Approximate values from a learned model for materials that may not exist (not calculations).

ML-DFT-r2SCAN predicts that Sb₂CF₂ (space group P3̄m1) has a bulk-to-shear modulus ratio of 1.93.
ML-DFT-r2SCAN predicts that Nb₈Rh (space group I4/mmm) has a bulk-to-shear modulus ratio of 3.57.
ML-DFT-r2SCAN predicts that RhZn6Au (space group P4/mmm) has a bulk-to-shear modulus ratio of 3.11.
ML-DFT-r2SCAN predicts that La₂CoRhAs₄ (space group Amm2) has a bulk-to-shear modulus ratio of 2.07.
ML-DFT-r2SCAN gives Ti5CoSn3 (space group P63/mcm) a bulk-to-shear modulus ratio of 1.73.
ML-r2SCAN+rVV10 predicts that Sr₃LaNi₂ (space group C2/m) has a bulk-to-shear modulus ratio of 1.83.
ML-r2SCAN+rVV10 predicts that Sr₂BiGaSe₅ (space group Cmc2₁) has a bulk-to-shear modulus ratio of 1.93.
ML-DFT-r2SCAN predicts that In₄CoRh₃ (space group P4/mmm) has a bulk-to-shear modulus ratio of 2.52.
ML-DFT-r2SCAN predicts that Ca₂MgPt₄Ge₃ (space group F4̄3m) has a bulk-to-shear modulus ratio of 5.97.
ML-DFT-r2SCAN gives CoRh₂Ru (space group P4/mmm) a bulk-to-shear modulus ratio of 1.80.
ML-DFT-r2SCAN gives Pd₃Sb₄ (space group C2/m) a bulk-to-shear modulus ratio of 3.06.
ML-DFT-r2SCAN predicts that Bi3Pd3O11 (space group Pn-3) has a bulk-to-shear modulus ratio of 2.49.
ML-DFT-r2SCAN gives TaCIrPt (space group Pmmm) a bulk-to-shear modulus ratio of 2.11.
ML-DFT-r2SCAN predicts that MnPd₄Th₃ (space group Pm) has a bulk-to-shear modulus ratio of 3.94.
ML-DFT-r2SCAN gives AgPdSbS₃ (space group P2₁2₁2₁) a bulk-to-shear modulus ratio of 2.84.
ML-r2SCAN+rVV10 gives C2H12CuN8O8 (space group Pmc21) a bulk-to-shear modulus ratio of 2.42.
ML-DFT-r2SCAN predicts that Ga₂Si₃Ni₃As₆P₂ (space group Pnn2) has a bulk-to-shear modulus ratio of 1.82.
ML-DFT-r2SCAN predicts that HfFe2Be3 (space group P6/mmm) has a bulk-to-shear modulus ratio of 1.59.
ML-r2SCAN+U predicts that Fe₃(PO₄)₂(OSc)₂ (space group P2₁/c) has a bulk-to-shear modulus ratio of 2.43.
ML-DFT-r2SCAN predicts that ScGa₃O₆ (space group P2₁/m) has a bulk-to-shear modulus ratio of 2.35.
ML-DFT-r2SCAN gives Gd₂CCl (space group P6₃/mmc) a bulk-to-shear modulus ratio of 1.56.
ML-r2SCAN+rVV10 gives TlErP2Se6 (space group P21) a bulk-to-shear modulus ratio of 1.82.
ML-DFT-r2SCAN predicts that Ca5MgCu (space group P4/mmm) has a bulk-to-shear modulus ratio of 2.03.
ML-DFT-r2SCAN gives WTiCu₂Ge₄ (space group P4mm) a bulk-to-shear modulus ratio of 1.72.